# Learned estimates of DFT results for real and hypothetical materials

Ti3Pt5 on top of InGaP2 (001) was studied in ML-r2SCAN with HSE06 band edges (remark: this method failed a lab check), where its electron barrier equals 0.77 eV.
The point defect S_i in cubic ordered MgTe0.75S0.25 [P-43m] (growth conditions giving the lowest defect formation energy) was studied in ML-r2SCAN+rVV10 with HSE06 band edges (remark: further charges may be stable), where its formation energy with Fermi level in mid gap equals 1.92 eV.